At 300 K, Al0.576Au0.064In0.13Ga0.23N has an ML-estimated dielectric constant ε_∞ of 5.3.